Machine-learning estimates, not calculations

[ML-predicted DFT-HSE06] zinc-blende Si0.5Ge0.5, boron replacing silicon adjacent to lithium in an interstitial position, ordered alloy structure: association energy (B_Si^1- + Li_i^1+ -> (B_Si–Li_i)^0, > 0 is attractive) = 0.36 eV
[surrogate DFT-HSE06] diamond-cubic germanium, tellurium at a substitutional site adjacent to oxygen in an interstitial position: association energy (Te_Ge^2+ + O_i^0 -> (Te_Ge–O_i)^2+, > 0 is attractive) = 0.11 eV
[ML-estimated DFT-HSE06] 4H-SiC in P63mc, Cd on C's site next to a vacancy of Si (remark: shallow levels aren't counted): trap level E_t − E_v (1-/2-) = 2.14 eV
[estimated DFT-HSE06] hexagonal boron nitride, copper in an interstitial position adjacent to oxygen in an interstitial position: association energy (Cu_i^2+ + O_i^0 -> (Cu_i–O_i)^2+, > 0 is attractive) = 0.63 eV
[ML-predicted DFT-HSE06] zincite (zinc(II) oxide), carbon replacing oxygen adjacent to a vacant oxygen site: association energy (C_O^0 + Va_O^0 -> (C_O–Va_O)^0, > 0 is attractive) = 0.39 eV
[estimated DFT-HSE06] hexagonal La2O3 in P-3m1, C on O's site next to Mo on La's site (remark: shallow levels aren't counted): trap level E_t − E_v (8+/7+) = 1.37 eV
[ML-estimated DFT-HSE06] monoclinic zirconium oxide, tin replacing zirconium adjacent to nitrogen in an interstitial position: association energy (Sn_Zr^1+ + N_i^3+ -> (Sn_Zr–N_i)^4+, > 0 is attractive) = 0.36 eV
[ML-DFT-HSE06] monoclinic hafnium dioxide in P2_1/c, monoclinic, phosphorus replacing oxygen adjacent to a vacant hafnium site: association energy (P_O^3+ + Va_Hf^4- -> (P_O–Va_Hf)^1-, > 0 is attractive) = 5.5 eV
[surrogate DFT-HSE06] wurtzite aluminum nitride, potassium replacing aluminum adjacent to lanthanum replacing aluminum: association energy (K_Al^1- + La_Al^0 -> (K_Al–La_Al)^1-, > 0 is attractive) = 0.43 eV
[ML-DFT-HSE06] sapphire (aluminium oxide), lanthanum replacing aluminum adjacent to tin replacing aluminum: association energy (La_Al^0 + Sn_Al^1- -> (La_Al–Sn_Al)^1-, > 0 is attractive) = 0.36 eV
[ML-estimated DFT-HSE06] zinc-blende GaAs in F-43m, Te on As's site next to interstitial C: association energy (Te_As^1+ + C_i^1- -> (Te_As–C_i)^0, > 0 is attractive) = 0.58 eV
[surrogate DFT-HSE06] rhombohedral lanthanum aluminum oxide, molybdenum replacing lanthanum adjacent to manganese in an interstitial position (remark: shallow levels aren't counted): trap level E_t − E_v (6+/5+) = 1.32 eV
[ML-predicted DFT-r2SCAN] hafnium orthosilicate in I4_1/amd, tetragonal, migration of the Te_O–Va_O pair, zircon-type, neutral charge state: migration barrier = 4.2 eV
[ML-estimated DFT-r2SCAN] silicon nitride in P6_3/m, hexagonal, Ti_i diffusion, β-phase, 1+ charge state: migration barrier = 0.94 eV
[surrogate DFT-r2SCAN] MoS2 in P63/mmc, Sb migration by the interstitial mechanism, bulk 2H, charge +3: migration barrier = 1.49 eV
[surrogate DFT-HSE06] yttrium aluminum garnet in Ia-3d, cubic, C_i diffusion, garnet, neutral charge state: migration barrier = 1.57 eV